ML-r²SCAN and r²SCAN+rVV10 predicts that tetragonal K2MgCl4 (I4/mmm) has an electronic part of the relative permittivity (ε_el) of 2.5.

ML-HSE06 gives cubic BiInO3 (Fm-3m) an electronic part of the relative permittivity (ε_el) of 5.5.

ML-r²SCAN and r²SCAN+rVV10 gives orthorhombic Tl2S3 (Cmc2_1) an electronic part of the relative permittivity (ε_el) of 9.

ML-HSE06 gives YScNb2O8 (I-4m2) an electronic part of the relative permittivity (ε_el) of 4.1.

ML-r2SCAN gives Gd4TiSi3S14 (Imm2) a r2SCAN high-frequency relative permittivity of 6.8.

ML-r2SCAN gives orthorhombic PdTe2F12 (Pnnm) an electronic part of the relative permittivity (ε_el) of 2.5.

ML-HSE06, on the structure from r²SCAN+U predicts that rhombohedral Zn4O3S (R3m) has an electronic part of the relative permittivity (ε_el) of 4.3.

ML-r²SCAN and HSE06 gives NASICON-type NaZr2(AsO4)3 an electronic part of the relative permittivity (ε_el) of 2.8.